Estimates, from a fitted model

Columns: ML-estimated photoelectric threshold [electron-volts]; ML-estimated melting point T_m [K]; ML-estimated static permittivity
BOI is 7.10 599 4.13
CClP is 7.20 324 4.37
Na0.99Li0.01F is 8.87 1225 5.1
CuCIrS is 5.68 1254 12.2
SnP2CH5Cl3 is 6.79 410 7.2
ZnSiSe3 is 6.43 1073 10.7
Zn2.25Ca0.75P2 is 5.02 1512 17.3
Rb3Zn2I7 is 6.52 671 6.0